{"compound": "film of CuAu(101) on Al-terminated Nb2AlC(0001) (211 MAX type)", "method": "ML-r²SCAN+rVV10", "interlayer distance at the interface [Å]": 2.1}
{"compound": "film of Pt(111) on PtSi(011) (MnP type)", "method": "ML-r²SCAN+rVV10", "interlayer distance at the interface [Å]": 1.7}
{"compound": "film of Cu(001) on ZrSi(111) (FeB type)", "method": "ML-r²SCAN+rVV10", "interlayer distance at the interface [Å]": 1.3}
{"compound": "CuAu(101) on MoB2(01−12) (rhombohedral MoB2 structure)", "method": "ML-r²SCAN+rVV10", "interlayer distance at the interface [Å]": 1.8}
{"compound": "film of Ni(111) on V-terminated V3Si(111) (A15 type)", "method": "ML-r²SCAN+rVV10", "interlayer distance at the interface [Å]": 1.6}
{"compound": "CoAl(110) on HfSi(210) (FeB structure)", "method": "ML-r²SCAN+rVV10", "interlayer distance at the interface [Å]": 1.9}
{"compound": "film of Nb(110) on Ta-terminated TaN(0001) (ε-TaN structure)", "method": "ML-r²SCAN+rVV10", "interlayer distance at the interface [Å]": 2.2}
{"compound": "film of Li(110) on LaOBr(001) (matlockite type)", "method": "ML-r²SCAN+rVV10", "interlayer distance at the interface [Å]": 2.6}
{"compound": "Ba(110) on TaSi2(0001) (C40 structure)", "method": "ML-r²SCAN+rVV10", "interlayer distance at the interface [Å]": 2.7}
{"compound": "film of Ru(0001) on YF3(111) (β-YF3 type)", "method": "ML-r²SCAN+rVV10", "interlayer distance at the interface [Å]": 2.1}
{"compound": "Cu3Au(111) on N-ended Ta2N(0001) (ε-Fe2N structure)", "method": "ML-r²SCAN+rVV10", "interlayer distance at the interface [Å]": 1.7}
{"compound": "film of Ni(001) on LiTaO3(11−20) (lithium niobate type)", "method": "ML-r²SCAN+rVV10", "interlayer distance at the interface [Å]": 1.5}
{"compound": "film of Cu(001) on MoB2(10−14) (rhombohedral MoB2 type)", "method": "ML-r²SCAN+rVV10", "interlayer distance at the interface [Å]": 1.7}
{"compound": "Tl(0001) on La2O3(0001) (A-type sesquioxide structure)", "method": "ML-r²SCAN+rVV10", "interlayer distance at the interface [Å]": 2.8}
{"compound": "film of Ta(110) on NaF(110) (rock salt type)", "method": "ML-r²SCAN+rVV10", "interlayer distance at the interface [Å]": 2.4}
{"compound": "film of Ni(001) on BaO-terminated BaTiO3(001) (cubic perovskite type)", "method": "ML-r²SCAN+rVV10", "interlayer distance at the interface [Å]": 2.7}
{"compound": "film of Re(0001) on W2C(111) (ζ-Fe2N type)", "method": "ML-r²SCAN+rVV10", "interlayer distance at the interface [Å]": 1.7}
{"compound": "film of Hf(0001) on Zr-terminated SrZrO3(101) (orthorhombic perovskite type)", "method": "ML-r²SCAN+rVV10", "interlayer distance at the interface [Å]": 1.6}
{"compound": "film of Ni(001) on B-terminated ScB2(0001) (aluminium diboride type)", "method": "ML-r²SCAN+rVV10", "interlayer distance at the interface [Å]": 1.6}
{"compound": "AgMg(110) on CeO2(111) (fluorite structure)", "method": "ML-r²SCAN+rVV10", "interlayer distance at the interface [Å]": 1.7}
{"compound": "film of Be(0001) on MoO2(100) (tugarinovite type)", "method": "ML-r²SCAN+rVV10", "interlayer distance at the interface [Å]": 1.5}
{"compound": "film of Ni(001) on TaSi2(10−11) (C40 type)", "method": "ML-r²SCAN+rVV10", "interlayer distance at the interface [Å]": 1.4}
{"compound": "film of Cu(111) on BaSO4(001) (baryte type)", "method": "ML-r²SCAN+rVV10", "interlayer distance at the interface [Å]": 2.2}
{"compound": "TiAl(101) on Ta-ended Ta2B(001) (CuAl2 structure)", "method": "ML-r²SCAN+rVV10", "interlayer distance at the interface [Å]": 2.4}